a-Ta28La1.8O65.3N4.9; ML-r²SCAN+rVV10 (remark: a learned potential made the glass); Young's modulus of elasticity 97 GPa
R-3m RbSmSe2(10-14) on P212121 BaSiO3(001); ML-r²SCAN+rVV10 with HSE06 band edges (remark: 4f levels left out); ΔEv (film relative to the substrate) 2.52 eV
CuCoCr2Ba4N5 (P4/mmm); ML-r2SCAN meta-GGA; bulk modulus K 77 GPa
disodium sulfide (Fm-3m), O incorporated on the S sublattice (O(S)); ML-HSE06 hybrid DFT (remark: further charges may be stable); (0/-) thermodynamic transition level above the valence band edge 4.06 eV
TiHfO4 (P21/c); ML-r2SCAN meta-GGA; formation energy from the elements -3.54 eV per atom
Cs2UO9As2 (Pna21); ML-r2SCAN meta-GGA; hole effective mass 15.5 m_e
cubic ZnTe(110) on cubic Ge(111); ML-r²SCAN+rVV10 (remark: this method failed a lab check); work per unit area to separate the interface into two free surfaces 1.06 J/m2
P21/m Bi2In4S9(001) on F-43m GaSb(110); ML-r²SCAN+rVV10 with HSE06 band edges; ΔEv (film relative to the substrate) -1.63 eV
ZnLa2O4 (Pnma); ML-HSE06 hybrid DFT; predicted E_gap 4.44 eV
a-Se-Si-Te (34 at.% Si and 26 at.% Te, balance Se); ML-r²SCAN+D3 (remark: a learned potential made the glass); predicted band gap excluding tail states 1.88 eV
ZnPd3(111) (Fm-3m); ML-r2SCAN meta-GGA; vacuum work function 4.77 eV
In2SrI8 (C2/m); ML-r²SCAN+U+rVV10; hole effective mass 1.93 m_e
Ir host with Mo solute at T = 900 K; ML-r2SCAN meta-GGA; Gibbs free energy of grain boundary segregation -0.14 eV
hexagonal Ti(10-10) on orthorhombic MoO3(100), lattice match 2; ML-r²SCAN+rVV10 (remark: this method failed a lab check); work per unit area to separate the interface into two free surfaces 5.64 J/m2
L12 PdCo3(111); ML-RPBE; chlorine adsorption energy calculated with the RPBE functional -0.94 eV
RuFeSrO6 (P312), at T = 300 K; ML-r²SCAN+U; isotopically pure lattice thermal conductivity 5.6 W/(m K)